Estimates, from a fitted model

# ML-estimated thermal conductivity κ [W/(m K)]; ML-estimated elastic modulus [GPa]; ML-estimated formation enthalpy [eV/atom]; ML-estimated melting point [K]; ML-estimated bulk modulus [GPa]
HgAsSe3, 0.67 36 -0.16 720 29.8
BiHSeO, 1.07 52 -0.71 833 52
Lu3TaS7, 0.96 100 -1.87 1846 76
SrPd0.9Zr0.1O3 (space group Pm-3m), 3.60 160 -1.81 1613 142
RbBaF3, 1.89 45 -3.64 1299 38.0
Al2O, 32.4 160 -1.67 1473 113
AgTeHOF4, 0.450 24 -1.55 506 22.1
Er2NiBi2, 1.66 90 -0.77 1590 69
Cd0.98Be0.02Te, 3.26 38 -0.49 1269 42.2
Mg8SiSn3, 3.84 80 -0.26 1129 44.9
Ag3SiAs7 (space group P2_1/m), 0.92 70 -0.04 939 61
BaAg2SiSe4 (space group I222), 0.477 40 -0.90 1184 41.0
PdBr2O6 (space group P2_1), 2.99 31 -0.12 488 19.0
Yb2Nd2Er2Si6O21, 3.48 180 -3.53 2121 143
MgAs3O8, 7.0 140 -1.76 1208 89
ZnAsSe3, 1.29 43 -0.36 830 31.9
Ga4Eu11(PBr4)4, 0.99 39 -1.88 1089 27.9
Mg0.0291Co0.9409Fe0.02Ni0.005CO3, 4.87 140 -1.53 1277 126
Cl8LuNa2Y, 1.16 24 -2.42 876 21.7
CdH2 (space group Fm-3m), 3.79 40 0.17 474 32.9
RuS1.84O0.08, 14.9 310 -0.70 1815 190
Ca3Ga10GeO20 (space group C2/m), 3.68 120 -2.48 1846 114
Yb2Ge2S7, 1.69 60 -1.25 1415 46.6
Re3Te4Cl, 1.30 44 -0.30 1148 29.5
Sc1.961Cu0.039O3, 11.7 230 -3.90 2600 185
Tl2PtS2, 1.37 36 -0.39 966 39.3
Ti2Ge3 (space group P-4c2), 13.8 200 -0.55 1491 128
BaMn4CO17, 2.06 31 -1.35 629 24.2
Ca2YbSb2, 1.79 65 -1.20 1697 42.9
SrY(GeO3)2, 3.15 130 -2.79 1795 107
TiMnSiNiGe, 5.5 220 -0.58 1475 153
SnNiS (space group Pca21), 3.47 130 -0.47 1181 106